Surrogate-model predictions

[ML-r²SCAN+rVV10] film of hexagonal Mg(10-10) on orthorhombic Cu2CdSiS4(010) (remark: this method failed a lab check: work of separation): work of separation = 0.67 J/m²
[ML-r²SCAN+rVV10] R-3c Ga2O3(0001) on P63/mmc AgCoO2(0001): work of separation = 1.43 J/m²
[ML-r²SCAN+rVV10] Pt(001) in contact with Ti-terminated Ti3AlC2(0001) (remark: this method has passed no lab check, and failed one on pairs that react): work of separation = 6.69 J/m²
[ML-r²SCAN+rVV10] I4/mmm NbGa3(112) on Fm-3m ScB12(110): work of separation = 3.15 J/m²
[ML-r²SCAN+rVV10] I4/mmm VNi3(112) on P42/mnm IrO2(100): work of separation = 4.05 J/m²
[ML-r²SCAN+rVV10] film of hexagonal NiAs(10-10) on rhombohedral CaSnF6(01-12) (remark: this method failed a lab check: work of separation): work of separation = 0.31 J/m²
[ML-r²SCAN+rVV10] film of tetragonal YSi2(101) on cubic ScPd3(100): work of separation = 3.43 J/m²
[ML-r²SCAN+rVV10] P63/mmc Cr2AlC(10-10) on Cmcm BaPdS2(110) (remark: this method failed a lab check: work of separation): work of separation = 1.04 J/m²
[ML-r²SCAN+rVV10] film of orthorhombic Cu3Sn(100) on cubic NbRh3(110): work of separation = 3.44 J/m²
[ML-r²SCAN+rVV10] film of cubic MgAl2O4(110) on orthorhombic SrHfO3(001): work of separation = 2.84 J/m²
[ML-r²SCAN+rVV10] film of hexagonal Be(0001) on cubic HoRh(111): work of separation = 3.21 J/m²
[ML-r²SCAN+rVV10] film of tetragonal Ta2Ni(101) on hexagonal Hf5Al3N(10-11): work of separation = 4.58 J/m²
[ML-r²SCAN+rVV10] film of cubic LaS(100) on monoclinic Pt6Si5(001): work of separation = 2.13 J/m²
[ML-r²SCAN+rVV10] Pm-3m LaMg(110) on F-43m SiGe(110) (remark: this method failed a lab check: work of separation): work of separation = 2.72 J/m²
[ML-r²SCAN+rVV10] film of cubic CaTe(100) on cubic InAs(110): work of separation = 0.28 J/m²
[ML-r²SCAN+rVV10] film of orthorhombic TaIrTe4(001) on tetragonal ZrO2(101) (remark: this method failed a lab check: work of separation): work of separation = 0.43 J/m²
[ML-r²SCAN+rVV10] film of tetragonal Pt2Si(100) on tetragonal TaNi2(112): work of separation = 3.9 J/m²
[ML-r²SCAN+rVV10] Mg(0001) in contact with SnO2(101) (remark: this method failed a lab check: a work of adhesion's change between two substrates): work of separation = 5.17 J/m²
[ML-r²SCAN+rVV10] film of tetragonal BaNb4O6(001) on cubic LaN(100) (remark: this method failed a lab check: work of separation): work of separation = 1.62 J/m²
[ML-r²SCAN+rVV10] film of hexagonal Re(10-10) on cubic ThGe(100): work of separation = 3.78 J/m²
[ML-r²SCAN+rVV10] Ca(001) in contact with WSi2(001) (remark: this method has passed no lab check, and failed one on pairs that react): work of separation = 2.63 J/m²
[ML-r²SCAN+rVV10] P4/nmm ZrSiS(001) on I-42d CuBS2(101) (remark: this method failed a lab check: work of separation): work of separation = 0.59 J/m²
[ML-r²SCAN+rVV10] film of cubic CaF2(110) on cubic Li2AgSb(110): work of separation = 0.96 J/m²
[ML-r²SCAN+rVV10] film of cubic FeCo(110) on tetragonal Sr2Nb5O9(001): work of separation = 2.13 J/m²